Predictions of a model fitted to DFT for known or invented materials.

Mg2In3Sn in Fmmm by ML-DFT (r2SCAN) -> shear modulus 8 GPa
Ta2O5 in Im-3 by ML-r2SCAN+rVV10 -> bulk modulus 129 GPa
Zr₃TiCo₄B₁₆ in Cmmm, No. 65 by ML-DFT (r2SCAN) -> bulk modulus 264 GPa
CaTe₂ in C2/c, No. 15 by ML-hybrid DFT (HSE06) -> estimated band gap 0.6 eV
a-Si-Sc-Mg-O (cation ratio Si:Sc:Mg = 84:12:4) by ML-DFT (r2SCAN) (remark: a learned potential made the glass) -> estimated gap with tail states 4.6 eV
In₀.₈₁₂₅Ga₀.₁₈₇₅As/In₀.₅₆₂₅Al₀.₁₈₇₅Ga₀.₂₅As heterojunction (substrate: InP(001)) by ML-HSE06+SOC (remark: this method failed a lab check) -> electron barrier from the first layer into the second 0.3 eV
C₉H₉BCl₆O₃ in P6₃/m, No. 176 by ML-r2SCAN+rVV10 -> mean electron effective mass 5 electron masses
NH₄B₃O₅ in C2/c, No. 15, (110)-oriented surface by ML-DFT (r2SCAN) -> surface energy 0.3 J/m²